ML estimates for possibly hypothetical materials.

We ran ML-r2SCAN+rVV10 with HSE06 band edges on Ho on the Mg site in Mg2Cd2TeSe3 (space group C2) (at the allowed chemical potentials that minimize its formation energy) (remark: further charges may be stable) and found that its formation energy (EF = Eg/2) is 0.62 eV.
When Ta_i diffusion in BiTaO4 (space group Pbcn) (ion charge: 2, path: the easiest) is calculated with ML-r2SCAN+rVV10 on a learned potential's paths, the diffusion barrier is 1.82 eV.